Surrogate-model predictions for possibly hypothetical materials (not calculations).

ML-r2SCAN predicts that Sc2Nb3Si4 (Pnma) has a ρλ figure of merit along the worst transport axis of 51 ×10⁻¹⁶ Ω m².